To the reader: each result here is what a machine-learned model estimates the named functional would give, not a calculation or measurement. Some random noise has been added.

The stepwise interstitial binding energy obtained with estimated HSE06 for the complex formed when platinum at an interstitial site joins the vacancy-centred AsV cluster in diamond cubic Si (remark: all defects neutral) is 4.7 eV.
Estimated HSE06 pairing energy for neutral pair from neutral constituents (positive means attraction) for the lanthanum–lithium complex (La_W–Li_i) in 2H-tungsten diselenide (P63/mmc): about 1.5 eV.
Estimated r2SCAN+rVV10 relaxed work of separation (impurity left on the energetically preferred surface) for an interface holding 1.14 ML of hydrogen between Tl(0001) and V-ended VB2(0001) (remark: this method has passed no lab check, and failed one on pairs that react): 1.1 J/m².
Estimated r2SCAN puts the bulk-to-interface transfer energy (dopant energy at the best interface site minus that in the semiconductor) for bismuth at a site normally held by Ge at the boundary between Ge(001) and a film of Sc (remark: an idealized interface) at -0.5 eV.
Estimated relaxed work of separation for a film of Zr(0001) on Sc2O3(110) with 2.2e14 atoms/cm² of boron at the interface (remark: not checked against measurements) (estimated r2SCAN): about 1.8 J/m².
In the estimated r2SCAN description of La(111) on HfC(001) with 10.5 oxygen atoms per square nanometre trapped beneath the film (remark: not checked against measurements), the relaxed separation work (lower of the values for leaving the impurity on the film or on the substrate) is 1.68 J/m².
Turning to the Zr(0001)/Hf-ended HfB2(0001) junction incorporating 0.86 ML of nitrogen (remark: this method has passed no lab check, and failed one on pairs that react), the estimated r2SCAN+rVV10 work of separation (relaxed separated slabs minus the joined interface, per unit area, with the impurity on its preferred side) amounts to 4.5 J/m².
For a system consisting of a defect pair of a Ge dopant on an Y site and a Te dopant on an O site in cubic yttrium(III) oxide (Ia-3), the estimated HSE06 binding energy (positive means attraction) for neutral defects is about 1.6 eV.
System: Hf5Ge3 on Si(110) with an extra vanadium atom between lattice sites at the interface (remark: an idealized interface); functional: estimated r2SCAN; dopant segregation energy: about -2.2 eV.
The estimated HSE06 value of the trap binding energy (last interstitial only, all species neutral, positive if trapped) for the Zr_i defect attached to the vacancy-centred ZnV cluster in diamond-cubic Ge (Fd-3m) is about 2.90 eV.
Turning to an extra fluorine atom between lattice sites attached to a single SeV defect in Ge, the estimated HSE06 neutral-interstitial binding energy amounts to 1.7 eV.
As for an extra chromium atom between lattice sites at the plane of contact between Ca5Ge3 and SiGe(110) (remark: an idealized interface), the interface segregation energy (lowest-energy interface site minus semiconductor bulk site) with estimated r2SCAN comes out at -1.7 eV.
The estimated HSE06 value of the complex binding energy for neutral pair from neutral constituents (positive means attraction) for Mo on In's site next to interstitial Pd in bixbyite In2O3 (Ia-3) is 0.5 eV.
Note on Re(0001) deposited over 4.1 carbon atoms per square nanometre on La2SiO5(-101) (remark: this method failed a lab check: a work of adhesion's change between two substrates): relaxed interfacial work of separation with estimated r2SCAN+rVV10 is 1.41 J/m².
